Surrogate-model predictions

I4/mmm BaO2(001) on Pnma BeAl2O4(101) by ML-predicted r2SCAN+rVV10 -> work of separation 1.03 J/m²
SrRuO3(010) grown on MgGeP2(001) by ML-predicted r2SCAN+rVV10 (remark: this method failed a lab check: work of separation) -> work of separation 2.39 J/m²
Sb(0001) on B-ended MgB2(0001) (aluminium diboride structure) by ML-predicted r2SCAN+rVV10 (remark: this method has passed no lab check, and failed one on pairs that react) -> work of separation 1.42 J/m²
Pm-3m TiRu(100) on Pnma SrRuO3(010) by ML-predicted r2SCAN+rVV10 -> work of separation 5.73 J/m²
Cmcm Zr3AlN(001) on P6/mmm ZrB2(10-11) by ML-predicted r2SCAN+rVV10 -> work of separation 3.07 J/m²
TiN(100) grown on LuRh2(100) by ML-predicted r2SCAN+rVV10 -> work of separation 2.11 J/m²
Ac(100) grown on ThNi2(10-11) by ML-predicted r2SCAN+rVV10 -> work of separation 2.13 J/m²
W2C(111) grown on NbIr(100) by ML-predicted r2SCAN+rVV10 -> work of separation 5.2 J/m²
AlGaAs2(100) [zincblende (110)] grown on Sb2Se3(100) by ML-predicted r2SCAN+rVV10 -> work of separation 0.46 J/m²
R-3m NaYS2(10-14) on Cmc21 BaMgF4(010) by ML-predicted r2SCAN+rVV10 -> work of separation 0.78 J/m²
Ca(111) grown on NiSi(011) by ML-predicted r2SCAN+rVV10 -> work of separation 2.64 J/m²
RuO2(101) grown on BaAgP(0001) by ML-predicted r2SCAN+rVV10 (remark: this method failed a lab check: work of separation) -> work of separation 1.06 J/m²
Zr2InN(0001) grown on Ta(110) by ML-predicted r2SCAN+rVV10 -> work of separation 4.24 J/m²
Cu(110) grown on NbRu(101) by ML-predicted r2SCAN+rVV10 -> work of separation 3.88 J/m²
Gd3NbO7(100) grown on Cs2PtCl6(100) by ML-predicted r2SCAN+rVV10 -> work of separation 1.06 J/m²
Sr2B2O5(101) grown on SnNb2O6(100) by ML-predicted r2SCAN+rVV10 -> work of separation 0.62 J/m²
rutile-type OsO2(101)–Ca(001) interface by ML-predicted r2SCAN+rVV10 (remark: this method has passed no lab check, and failed one on pairs that react) -> work of separation 2.95 J/m²
Sr3GaN3(0001) grown on PbTi3O7(101) by ML-predicted r2SCAN+rVV10 -> work of separation 1.44 J/m²
Ba2Nb5O9(001) grown on Ti5Si4(001) by ML-predicted r2SCAN+rVV10 -> work of separation 2.07 J/m²
Fm-3m Al(110) on P213 RhSi(100) by ML-predicted r2SCAN+rVV10 -> work of separation 2.25 J/m²
BaNbO3(100) grown on Zr2InN(0001) by ML-predicted r2SCAN+rVV10 -> work of separation 2.83 J/m²
Cr2AlC(0001) grown on ZnPtF6(01-12) by ML-predicted r2SCAN+rVV10 (remark: this method failed a lab check: work of separation) -> work of separation 3.56 J/m²
I4/mmm MoSi2(001) on P63/mmc Os(10-10) by ML-predicted r2SCAN+rVV10 -> work of separation 4.97 J/m²
V(110) grown on TaNi2(110) by ML-predicted r2SCAN+rVV10 -> work of separation 4.94 J/m²